Estimates for ideal, clean interfaces

P-3m1 CaO2H2(0001) on I41/amd YVO4(100); surrogate r²SCAN+rVV10; work of separation 0.42 J m⁻²
In (101) grown on BiNbO4 (010); surrogate r²SCAN+rVV10 (remark: this method failed a lab check: work of separation); work of separation 0.9 J m⁻²
Al-terminated Ti3AlC2 (0001) (312 MAX structure) with a Hf (0001) overlayer; surrogate r²SCAN+rVV10 (remark: this method has passed no lab check, and failed one on pairs that react); work of separation 3.63 J m⁻²
Pd13Te3 (100) grown on Ir2P (100); surrogate r²SCAN+rVV10; work of separation 3.52 J m⁻²